Ga2AlN3 (space group Imm2, #44), Si(Al) defect
functional: ML-hybrid DFT (HSE06)
remark: further charges may be stable
donor level (+1/0) above E_v: 3.73 eV

(1 0 2) Cs2ZrI2Br4 surface (space group I4/mmm, #139)
functional: ML-r2SCAN+rVV10
ionisation energy: 6.26 eV

CaGeSiO5 (space group C2/c, #15), Li(Ge) defect
functional: ML-hybrid DFT (HSE06)
remark: further charges may be stable
acceptor level (0/−1) above E_v: 1.56 eV

Mg3Si6P8 (space group P4332, #212), Mg and P on each other's sites, charge: 0
functional: ML-r2SCAN+rVV10
E_f (close antisite pair): 3.18 eV

interface of Ga0.4375In0.5625Sb with In0.0625Al0.1875Ga0.75Sb grown on In0.875Al0.125As(001)
functional: ML-HSE06 with spin–orbit coupling
remark: this method failed a lab check
ΔE_v (In0.5625Ga0.4375Sb relative to In0.0625Al0.1875Ga0.75Sb): 0.24 eV

amorphous W67B17Ga16 oxide
functional: ML-r2SCAN+rVV10
remark: a learned potential made the glass
Young's modulus E: 36.7 GPa

Nb2Pd3Se8 (space group Pbam, #55), I(Se) defect
functional: ML-r2SCAN with HSE06 band edges
remark: further charges may be stable
donor level (+1/0) above E_v: 0.87 eV

Tm2Te5Mo9Cl2O39 (space group P1, #1)
functional: ML-r2SCAN+rVV10
bulk modulus K: 49.7 GPa

amorphous Se0.56Ge0.35Sb0.06As0.03
functional: ML-r2SCAN+rVV10
remark: a learned potential made the glass
formation energy per atom (E_form): -0.16 eV per atom

Y2AuTe (space group R-3m), neutral Au vacancy, Au-rich
functional: ML-r2SCAN+rVV10
E_form: 2.23 eV

NbPtSi on GaN(10-10)
functional: ML-DFT (r2SCAN)
interfacial energy σ: 1.79 J/m^2

Ba3Sc4 (space group I4/mmm, #139)
functional: ML-DFT (r2SCAN)
unscreened plasma frequency: 1.86 eV

(1 0 0) RbNaPbO3 surface (space group C2/c, #15)
functional: ML-r2SCAN+rVV10
ionisation energy: 4.14 eV

AcLaY14O24 (space group C2/c, #15), 300 K
functional: ML-DFT (r2SCAN)
lattice thermal conductivity without isotope scattering: 6.6 W/(m·K)

Gd2AgSi3 (space group Imm2, #44)
functional: ML-DFT (r2SCAN)
unscreened plasma frequency: 3.21 eV

Rb4Cd3F10 (space group C2, #5)
functional: ML-DFT (r2SCAN)
remark: without LO-TO splitting
ω_max(Γ): 447 1/cm

Al31RhO48 (space group R3, #146)
functional: ML-DFT (r2SCAN)
effective mass of electrons: 13.6 m₀

interface of LaScO3 with LaSc0.25Ga0.75O3 grown on Ba0.5Sr0.5TiO3(001)
functional: an ML model of a dielectric-dependent hybrid with spin–orbit coupling
remark: this method failed a lab check
ΔE_c (LaGa0.75Sc0.25O3 relative to LaScO3): 0.16 eV

K2Na2Ag2BiP (space group P21, #4), 300 K
functional: ML-DFT (r2SCAN)
lattice thermal conductivity without isotope scattering: 0.59 W/(m·K)

NaAlTlH5 (space group P21/c, #14), v(H) defect
functional: ML-hybrid DFT (HSE06)
remark: further charges may be stable
acceptor level (0/−1) above E_v: 2.86 eV

amorphous Ge28Se25Te25S22
functional: ML-DFT (r2SCAN)
remark: a learned potential made the glass
low-frequency dielectric constant: 10.9

KCl(100) (Fm-3m) on an OsSb2(110) (Pnnm) substrate, fit 3
functional: ML-r2SCAN+rVV10
remark: this method failed a lab check
work of interfacial separation: 0.20 J/m^2

(1 0 -1) ZrPO4 surface (space group Cm, #8), from the bulk band edges
functional: ML-DFT (r2SCAN)
ionisation energy: 6.98 eV

In2AsP(001) contacted by Zr2Ga
functional: ML-DFT (r2SCAN)
interfacial energy σ: -0.67 J/m^2

SrGaF6 (space group P-1, #2)
functional: ML-hybrid DFT (HSE06)
predicted bandgap: 2.26 eV

Ca3Al2As4 (space group C2/c, #15), Te(As) defect
functional: ML-r2SCAN with HSE06 band edges
remark: further charges may be stable
acceptor level (0/−1) above E_v: 1.65 eV

AlAs(001) contacted by Pd2Ga
functional: ML-r2SCAN with HSE06 band edges
remark: this method failed a lab check
n-type Schottky barrier: 0.98 eV

AgZnHgSiSe4 (space group I-4, #82), Hg(Ag) defect
functional: ML-hybrid DFT (HSE06)
remark: further charges may be stable
donor level (+1/0) above E_v: 1.09 eV

CdZnS2 (space group P-4m2, #115), Cd and Zn on each other's sites, charge: 0
functional: ML-r2SCAN+rVV10
E_f (close antisite pair): -0.08 eV

(1 0 1) Ag2CuO4 surface (space group I41/a, #88)
functional: ML-r2SCAN+U
surface formation energy: 1.10 J/m^2

β-Ga2O3(100) contacted by V3Ir
functional: ML-r2SCAN with HSE06 band edges
remark: this method failed a lab check
n-type Schottky barrier: 0.27 eV

Ba3La32Al21Au2 (space group P21/c, #14)
functional: ML-DFT (r2SCAN)
predicted bandgap: 0.00 eV